Tl2In7Cl15 (C2/m), at 300 K / ML-r2SCAN+rVV10 / isotope-pure lattice thermal conductivity (LTC): 0.31 W/m-K
Ba2HgAs2 (Ibam), temperature: 300 / ML-r²SCAN / isotope-pure κ_ph at T = 300 K, averaged over directions (BTE, r2SCAN): 0.9 W/m-K
BeAl2S4 (Cc), temperature: 300 / ML-r²SCAN / isotope-pure κ_ph at T = 300 K, averaged over directions (BTE, r2SCAN): 19 W/m-K
Be2Cd2Se3Te (C2), temperature: 300 / ML-r2SCAN+rVV10 / isotope-pure κ_ph at T = 300 K, averaged over directions (BTE, r2SCAN): 6 W/m-K
Cs2Sr2Te3 (R-3m) / ML-r2SCAN+rVV10 / isotope-pure κ_ph at T = 300 K, averaged over directions (BTE, r2SCAN): 1.0 W/m-K
CdCs8In10 (P4/nnc), temperature: 300 K / ML-r²SCAN / isotope-pure lattice thermal conductivity (LTC): 0.25 W/m-K
Ho2O(SeO3)2 (P42/ncm), temperature: 300 / ML-r²SCAN / isotope-pure κ_ph at T = 300 K, averaged over directions (BTE, r2SCAN): 2.7 W/m-K
Ba2Pb(OH)6 (R-3) / ML-r²SCAN / isotope-pure κ_ph at T = 300 K, averaged over directions (BTE, r2SCAN): 1.3 W/m-K
As2BeHf (I-42d), temperature: 300 K / ML-r²SCAN / isotope-pure lattice thermal conductivity (LTC): 15 W/m-K
Al2BaHfO6 (P-1), temperature: 300 K / ML-r²SCAN / isotope-pure lattice thermal conductivity (LTC): 4 W/m-K
BeCu2O10Pb2Tc2 (R3m), temperature: 300 K / ML-r²SCAN / isotope-pure lattice thermal conductivity (LTC): 1.4 W/m-K
As2Be2Mg (P-3m1) / ML-r²SCAN / isotope-pure κ_ph at T = 300 K, averaged over directions (BTE, r2SCAN): 12 W/m-K
Sb2S3 (Pnma), at 300 K / ML-r2SCAN+rVV10 / isotope-pure lattice thermal conductivity (LTC): 1.4 W/m-K
Mg3CdSn4P8 (Cc), temperature: 300 / ML-r²SCAN / isotope-pure κ_ph at T = 300 K, averaged over directions (BTE, r2SCAN): 13 W/m-K
LuO4W (P-1), temperature: 300 / ML-r²SCAN / isotope-pure κ_ph at T = 300 K, averaged over directions (BTE, r2SCAN): 8 W/m-K
CoCuS2 (R3m), temperature: 300 K / ML-r2SCAN+rVV10 / isotope-pure lattice thermal conductivity (LTC): 14 W/m-K
Be3OS2 (Cmc21), temperature: 300 / ML-r²SCAN / isotope-pure κ_ph at T = 300 K, averaged over directions (BTE, r2SCAN): 59 W/m-K
Br13Pd3Rb6Tl (P1) / ML-r²SCAN / isotope-pure κ_ph at T = 300 K, averaged over directions (BTE, r2SCAN): 0.24 W/m-K
BeCO3 (R-3), at 300 K / ML-r²SCAN / isotope-pure lattice thermal conductivity (LTC): 24 W/m-K
TiS2 (P63/mmc) / ML-r2SCAN+rVV10 / isotope-pure κ_ph at T = 300 K, averaged over directions (BTE, r2SCAN): 13 W/m-K
Bi2BrIMnS2 (Pbcn), temperature: 300 K / ML-r2SCAN+rVV10 / isotope-pure lattice thermal conductivity (LTC): 1.0 W/m-K
CrO4P (Cmcm), temperature: 300 K / ML-r2SCAN+U / isotope-pure lattice thermal conductivity (LTC): 32 W/m-K
O8Si3Sr2 (P21), temperature: 300 K / ML-r²SCAN / isotope-pure lattice thermal conductivity (LTC): 1.6 W/m-K
AlPo6Tb3 (Cmc21), temperature: 300 / ML-r²SCAN / isotope-pure κ_ph at T = 300 K, averaged over directions (BTE, r2SCAN): 1.0 W/m-K